Q: What does ML-DFT (r2SCAN) give for the CaY$_2$Au$_3$(101) surface (P4/mmm)?
A: The surface energy is 1.0 J/m².

Q: What does ML-r²SCAN+rVV10 give for Pt(111) on Al-terminated 211 MAX-structured Nb$_2$AlC(0001) (remark: this method failed a lab check)?
A: The work of separation is 5.0 J/m².